Output of a DFT surrogate for known or invented materials (not simulated directly).

Within ML-r²SCAN and r²SCAN+rVV10, BiLaSrTe [F4̄3m] is found to have an εs of 18.7.
Cd₄Zr₂MgO₉ [C2] was studied in ML-r2SCAN, where its εs equals 16.6.
Mg₅Na₂Si₄O₁₄ [P1̄] was studied in ML-r²SCAN+U, with HSE06's ε∞, where its εs equals 8.1.
Within ML-r²SCAN and HSE06, Cu₂GeMoO₆ [P2₁/m] is found to have an εs of 15.8.
BaY2S4 [P21/m] was studied in ML-r2SCAN, where its εs equals 13.8.
Gd2MoO6 [I-42m] was studied in ML-r2SCAN, where its εs equals 13.0.
Within ML-r²SCAN and r²SCAN+rVV10, NH₄PO₂ [P2₁/c] is found to have an εs of 4.92.
Zr₂Sr₃B₆O₁₆ [P31c] was studied in ML-r2SCAN, where its εs equals 9.7.
Na3VO4 [P-1] was studied in ML-r2SCAN, where its εs equals 6.6.
Within ML-r²SCAN and r²SCAN+rVV10, Cs2RbFeCl6 [I4/mmm] is found to have an εs of 7.1.
UMn₂Li₃S₆ [C2/m] was studied in ML-r2SCAN, where its εs equals 22.0.
Cs3VO(CO3)(O2)2 [Cm] was studied in ML-r2SCAN, where its εs equals 6.7.